Calculated results with some random noise added

approximate HSE06 predicts that Mg substituting for Si adjacent to the B_Si substitutional defect in β-Si3N4 (P63/m) has an association energy for B_Si(-1) + Mg_Si(-2) → B_Si–Mg_Si(-3) of -1.52 eV. approximate HSE06 predicts that Hf replacing an Y atom beside Ge in place of one Y atom in bixbyite Y2O3 has a pair binding energy at total charge 0 of 0.65 eV.